Estimates, from a fitted model

Columns: ML-estimated melting point T_m [K]; ML-estimated enthalpy of formation from the elements [eV/atom]; ML-estimated Debye temperature [kelvin]; ML-estimated volume per atom [Å³]; ML-estimated modulus of compression [GPa]
Ce3P4 | 1900 -1.5 300 23.2 80
IrGa3Na9Se11 | 990 -1.0 200 24.5 27
BBr | 460 -0.33 170 24.1 12
TaNaCSe | 1700 -0.75 310 16.80 90
Bi7Nb3O18 | 1400 -1.9 300 14.43 74
ZrSnPt (P-62m) | 2000 -1.1 320 21.0 140
Cd2NbBiO6 | 1400 -1.9 340 13.50 110
AlRu4Si3 | 2000 -0.70 510 12.57 250